compound & symmetry & system & method & remark & result \\
\hline
amorphous Si64Pb25Zn11 oxide & - & - & ML-r²SCAN & a learned potential made the glass & static dielectric constant 7.9 \\
GaAs$_{1-x}$P$_x$ (x = 0.375)/Al$_{0.1875}$Ga$_{0.8125}$As$_{0.8125}$P$_{0.1875}$ heterojunction, (001) orientation, at the in-plane lattice constant of GaAs & - & - & ML-HSE06+SOC & this method failed a lab check & hole barrier from the first layer into the second 0.06 eV \\
Co1 Nb1 Ta4 & C2/m & - & ML-r²SCAN & - & plasma frequency 4.35 eV \\
Au(111) on top of scheelite-structured CaMoO$_4$(001) & - & - & ML-r²SCAN+rVV10 with HSE06 band edges & - & electron barrier 1.17 eV \\
1T-TaSe$_2$/monolayer α-In$_2$Se$_3$ (tetrahedral In down) & - & - & ML-r²SCAN+rVV10 & - & unrelaxed work of separation 0.25 J/m² \\
Hg2 Mg1 S3 & Imm2 & - & ML-r²SCAN and PBEsol & - & static dielectric constant 15.4 \\
NbN(100)/monolayer InSe & - & - & ML-r²SCAN+rVV10 with HSE06 band edges & this method failed a lab check & electron barrier 0.27 eV \\
Re(0001)/monolayer SnS$_2$ & - & - & ML-r²SCAN+rVV10 & - & unrelaxed work of separation 6.51 J/m² \\
Cs1 Sb1 Sn1 & C2/m & - & ML-r²SCAN+rVV10 & - & electron effective mass 0.30 m_e \\
TmO_x-inserted amorphous SiO$_2$/HfO$_2$ at a cation dose of 3.6×10¹⁴ cm⁻² & - & - & ML-r²SCAN & a learned potential made the glass; this method failed a lab check; the HfO2 is largely crystalline & threshold shift -0.244 V \\
Ge1 Ni1 Sc1 & Pnma & Ge and Ni on each other's sites, charge: 0 & ML-r²SCAN & - & energy to exchange two nearby atoms 2.05 eV \\
Ge2 O6 Ti1 (11$\bar{2}$1) surface & P31m & from the bulk band edges & ML-HSE06 & - & ionization potential 9.15 eV \\
Bi (bismuth) & R$\bar{3}$m & dilute Ti solute & ML-r²SCAN+rVV10 & - & heat of solution from its element 1.36 eV \\
Er(OH)Se & C2/m & (10-1) surface, from the bulk band edges & ML-HSE06 & 4f levels left out & ionization potential 5.69 eV \\
Ta3Sc on amorphous HfO2 with 2 O/nm² between them & - & - & ML-r²SCAN & a learned potential made the glass & unrelaxed work of separation 3.82 J/m² \\
SiGe(110) covered by IrGe & - & - & ML-r²SCAN & - & interface energy 0.45 J/m² \\